Machine-learning estimates, not calculations

[ML-HSE06] α-quartz SiO2 (space group P3221), Sc on Si's site next to interstitial F (remark: shallow levels aren't counted): transition level above valence band (-1/-2) = 3.43 eV
[estimated HSE06] monoclinic HfO₂, substitutional F on the O site complexed with the Be interstitial (F_O–Beᵢ) (remark: shallow levels aren't counted): transition level above valence band (+3/+1) = 4.03 eV
[estimated HSE06] monoclinic ZrO₂, substitutional Fe on the Zr site complexed with substitutional In on the Zr site (Fe_Zr–In_Zr) (remark: shallow levels aren't counted): transition level above valence band (+2/+1) = 0.24 eV
[ML-estimated HSE06] zinc blende InP, substitutional Ti on the In site complexed with substitutional W on the In site (Ti_In–W_In) (remark: shallow levels aren't counted): transition level above valence band (+2/+1) = 0.75 eV
[ML-predicted HSE06] InGaZnO₄ (space group P2/m), substitutional Hf on the In site complexed with substitutional Li on the Ga site (Hf_In–Li_Ga), an ordered alloy (remark: shallow levels aren't counted): transition level above valence band (+1/0) = 0.46 eV
[ML-estimated HSE06] 2H-WS₂, substitutional N on the S site complexed with substitutional Y on the W site (N_S–Y_W) (remark: shallow levels aren't counted): transition level above valence band (-1/-2) = 0.8 eV
[ML-predicted HSE06] diamond cubic Si, substitutional Al dopant complexed with a substitutional Zn dopant (Al_Si–Zn_Si) (remark: shallow levels aren't counted): transition level above valence band (0/-1) = 0.28 eV
[surrogate HSE06] 4H-SiC, substitutional S on the C site complexed with substitutional S on the C site (S_C–S_C) (remark: shallow levels aren't counted): transition level above valence band (+2/+1) = 2.72 eV
[ML-estimated HSE06] 3C-GaP, substitutional O on the P site complexed with substitutional Sr on the Ga site (O_P–Sr_Ga) (remark: shallow levels aren't counted): transition level above valence band (0/-1) = 1.82 eV
[ML-HSE06] ordered Hf₀.₅Zr₀.₅O₂ (space group Pc), substitutional K on the Zr site complexed with the Cu interstitial (K_Zr–Cuᵢ), an ordered alloy (remark: shallow levels aren't counted): transition level above valence band (-1/-2) = 2.85 eV
[ML-HSE06] B4 ZnO, vacancy on the O sublattice complexed with the Mn interstitial (V_O–Mnᵢ) (remark: shallow levels aren't counted): transition level above valence band (+3/+2) = 0.76 eV
[ML-predicted HSE06] wurtzite AlN (space group P63mc), Ti on Al's site next to interstitial K (remark: shallow levels aren't counted): transition level above valence band (+2/+1) = 2.86 eV
[estimated HSE06] β-Ga₂O₃ (space group C2/m), substitutional Si on the Ga site complexed with substitutional W on the Ga site (Si_Ga–W_Ga) (remark: shallow levels aren't counted): transition level above valence band (+2/+1) = 3.24 eV
[surrogate HSE06] ZrSiO4 (space group I41/amd), Al on Si's site next to Na on Zr's site (remark: shallow levels aren't counted): transition level above valence band (0/-1) = 0.81 eV
[ML-HSE06] CuAu-I ordered In₀.₅Ga₀.₅As, substitutional Ag on the In site complexed with substitutional Hf on the In site (Ag_In–Hf_In), an ordered alloy (remark: shallow levels aren't counted): transition level above valence band (0/-1) = 0.15 eV
[ML-estimated HSE06] bixbyite In₂O₃, substitutional Se on the O site complexed with the N interstitial (Se_O–Nᵢ) (remark: shallow levels aren't counted): transition level above valence band (+1/0) = 2.12 eV
[ML-HSE06] 2H-MoS₂, substitutional W on the Mo site complexed with the N interstitial (W_Mo–Nᵢ) (remark: shallow levels aren't counted): transition level above valence band (+1/0) = 0.56 eV
[ML-predicted HSE06] anatase (TiO₂), Li interstitial complexed with the N interstitial (Liᵢ–Nᵢ) (remark: shallow levels aren't counted): transition level above valence band (+3/+2) = 2.06 eV
[ML-predicted HSE06] zinc blende GaAs, substitutional Al on the Ga site complexed with substitutional W on the Ga site (Al_Ga–W_Ga) (remark: shallow levels aren't counted): transition level above valence band (0/-1) = 1.31 eV
[ML-estimated HSE06] α-Al2O3 (space group R-3c), Sn on Al's site next to interstitial H (remark: shallow levels aren't counted): transition level above valence band (0/-1) = 6.48 eV
[ML-estimated HSE06] h-BN, substitutional P on the N site complexed with substitutional S on the N site (P_N–S_N) (remark: shallow levels aren't counted): transition level above valence band (+1/-1) = 4.31 eV